# Neural-network predictions for real and hypothetical materials (not simulated directly)

| compound | space group | system | functional | migration barrier [eV] |
|---|---|---|---|---|
| YCo2 | P6/mmm | Co vacancy (V_Co) diffusion, path: the easiest | ML-r²SCAN on a learned potential's paths | 1.2 |
| Li4Zn3B4Se13 | Pc | diffusion of interstitial Se, path: the easiest | ML-r²SCAN+rVV10 on a learned potential's paths | 0.5 |
| NbLi3S4 | P6_3/mmc | Nb vacancy (V_Nb) diffusion, path: the easiest | ML-r²SCAN+rVV10 on a learned potential's paths | 1.4 |
| MnCdTe2 | Pmc21 | Mn migration by the vacancy mechanism, charge: 2, path: the easiest | ML-r²SCAN+rVV10 on a learned potential's paths | 0.9 |
| ordered In0.75Ga0.25 | P-4m2 | diffusion of interstitial In, path: the easiest | ML-r²SCAN on a learned potential's paths | 0.1 |
| Mn3BeS4 | R-3 | Be vacancy (V_Be) diffusion, ion charge: 2, path: the easiest | ML-HSE06 on a learned potential's paths | 1.1 |
| BiScTe3 | R3c | Sc migration by the interstitial mechanism, charge: 3, path: the easiest | ML-HSE06 on a learned potential's paths | 1.4 |
| V3Ge | Pm-3n | V migration by the vacancy mechanism, path: the easiest | ML-r²SCAN on a learned potential's paths | 0.6 |
| Zn2MnO4 | Imma | O vacancy (V_O) diffusion, ion charge: -2, path: the easiest | ML-HSE06 on a learned potential's paths | 1.0 |
| Pd2Mn | Pnnm | diffusion of interstitial Pd, path: the easiest | ML-r²SCAN on a learned potential's paths | 0.3 |
| Ba2HfO4 | Cmce | O migration by the vacancy mechanism, charge: -2, path: the easiest | ML-r²SCAN on a learned potential's paths | 0.6 |
| Mg8Nb3ZnN11 | C222_1 | Mg vacancy (V_Mg) diffusion, ion charge: 3, path: the easiest | ML-r²SCAN on a learned potential's paths | 1.3 |
| MgF2 | Fm-3m | F vacancy (V_F) diffusion, ion charge: -1, path: the easiest | ML-r²SCAN on a learned potential's paths | 0.4 |
| K14Co2O9 | P-3 | K vacancy (V_K) diffusion, ion charge: 1, path: the easiest | ML-r²SCAN+U on a learned potential's paths | 0.5 |
| Mn7Al3Zn3P6N3O27 | Pmc2_1 | O vacancy (V_O) diffusion, ion charge: -2, path: the easiest | ML-HSE06 on a learned potential's paths | 1.0 |
| LaAlN2 | P2_1/c | Al vacancy (V_Al) diffusion, ion charge: 3, path: the easiest | ML-r²SCAN on a learned potential's paths | 2.4 |
| La3Sn2 | P4/mbm | La vacancy (V_La) diffusion, path: the easiest | ML-r²SCAN on a learned potential's paths | 0.9 |
| Ru2B7 | Pbam | B vacancy (V_B) diffusion, path: the easiest | ML-r²SCAN on a learned potential's paths | 1.0 |
| CaYAgSe3 | P2_1/m | Ag vacancy (V_Ag) diffusion, ion charge: 1, path: the easiest | ML-r²SCAN on a learned potential's paths | 0.8 |
| xenotime-type ErAsO4 | - | Er vacancy (V_Er) diffusion, ion charge: 2, path: the easiest | ML-HSE06 on a learned potential's paths | 2.5 |
| Pd2ZnSiSe4 | Pmn2_1 | diffusion of interstitial Pd, ion charge: 1, path: the easiest | ML-HSE06 on a learned potential's paths | 0.5 |
| HfZnAsN | R-3m | diffusion of interstitial Hf, path: the easiest | ML-r²SCAN on a learned potential's paths | 1.7 |
| LuNbO4 | P2/c | O vacancy (V_O) diffusion, ion charge: -2, path: the easiest | ML-r²SCAN on a learned potential's paths | 0.8 |
| double perovskite La2CoMnO6 | P2_1/c | O vacancy (V_O) diffusion, ion charge: -2, path: the easiest | ML-r²SCAN+U on a learned potential's paths | 0.8 |